Ag(111) contact to MoSe2 monolayer by ML-r2SCAN+rVV10 with HSE06 band edges (remark: this method failed a lab check) -> electron Schottky barrier 0.46 eV
tetragonal Sn2UNa2S6 (#123), Zr_Sn center, in the growth that favours it most by ML-r2SCAN+rVV10 with HSE06 band edges (remark: further charges may be stable) -> formation energy with the Fermi level at midgap 0.70 eV
orthorhombic Ni7Pt5La (#44) by ML-DFT-r2SCAN -> estimated energy band gap 0.00 eV
PtSn on 4H-SiC(0001) by ML-r2SCAN with HSE06 band edges (remark: this method failed a lab check) -> electron Schottky barrier 1.69 eV
monoclinic AlYTe2 (#6) by ML-DFT-HSE06 -> estimated energy band gap 0.15 eV
orthorhombic GaCoW(101) surface (#62) by ML-DFT-r2SCAN -> E_vac − EF 4.68 eV
Im-3m Cr(110) on R3m BaTiO3(11-20) by ML-r2SCAN+rVV10 with HSE06 band edges (remark: this method failed a lab check) -> electron Schottky barrier 0.19 eV
K2RuO5 (Pnma), K and Ru on each other's sites, charge: 0 by ML-DFT-r2SCAN -> total energy change on exchanging the positions of two nearby atoms 4.40 eV
β-Ga2O3(010)–CaSi interface by ML-DFT-r2SCAN -> areal energy density of the interface -1.54 J/m²
MoC(10-10) on top of MgPd(110) by ML-r2SCAN+rVV10 (remark: this method failed a lab check) -> ideal work of separation (W_sep) 3.07 J/m²
Ti3VIn2 (P4/mmm) by ML-DFT-r2SCAN -> estimated energy band gap 0.00 eV
cubic elemental rhodium (#225), isolated Ba solute atom by ML-DFT-r2SCAN -> enthalpy of dissolution of the solute from its elemental form 4.06 eV